Surrogate-model predictions

* Pnma PdGe(101) on Im-3m Cs(100): surrogate r2SCAN+rVV10 work of separation 1.17 J/m²